In8Si2Sn (C2/m)
functional: ML-r²SCAN
percentage of solar radiation absorbed by an opaque slab: 20 %

rhombohedral Ga5ZrRu6 intermetallic (R3m)
functional: ML-r²SCAN
percentage of solar radiation absorbed by an opaque slab: 45 %

Ba2InBi6 (P-3m1)
functional: ML-r²SCAN
percentage of solar radiation absorbed by an opaque slab: 35 %

tetragonal copper gallium telluride (CuGa2Te4) (P-42m)
functional: ML-r2SCAN+rVV10
percentage of solar radiation absorbed by an opaque slab: 69 %

orthorhombic TiRuRhCu intermetallic (Pmmm)
functional: ML-r²SCAN
percentage of solar radiation absorbed by an opaque slab: 36 %

cubic Ba4CaO12Sb3 (Im-3m)
functional: ML-r²SCAN
percentage of solar radiation absorbed by an opaque slab: 83 %

tetragonal CrNiIr2 intermetallic (I4/mmm)
functional: ML-r²SCAN
percentage of solar radiation absorbed by an opaque slab: 30 %

Cr3Pt3Pd2 (Immm)
functional: ML-r²SCAN
percentage of solar radiation absorbed by an opaque slab: 35 %